Estimates for ideal, clean interfaces

Pnma Nb2C(201) on P6/mmm VB2(10-12) by surrogate r2SCAN+rVV10 → interface separation energy 4.34 J m-2
Sb2TeSe2(0001)/Tl2PtCl6(111) by surrogate r2SCAN+rVV10 → interface separation energy 0.36 J m-2